Machine-learning estimates, not calculations

{"formula": "baddeleyite-type hafnium dioxide", "case": "complex formed by a tellurium-on-oxygen substitution and a hafnium monovacancy", "xc": "ML-estimated HSE", "remark": "shallow levels aren't counted", "transition level above valence band (-2/-4) [eV]": 3.61}
{"formula": "alpha-Al2O3", "sg": "R-3c", "case": "Zn on Al's site next to interstitial Cr", "xc": "estimated HSE", "remark": "shallow levels aren't counted", "transition level above valence band (0/-1) [eV]": 5.79}
{"formula": "zinc(II) oxide", "case": "complex formed by the lithium interstitial and the manganese interstitial", "xc": "ML-predicted HSE", "remark": "shallow levels aren't counted", "transition level above valence band (+1/0) [eV]": 2.47}